Machine-learning estimates, not calculations

crystal & case & functional & remark & -1/-2 charge-state transition energy above the VBM [eV] \\
\hline
polar orthorhombic HfO2 & In_Hf-Ti_Hf pair & estimated HSE06 & shallow levels aren't counted & 3.95 \\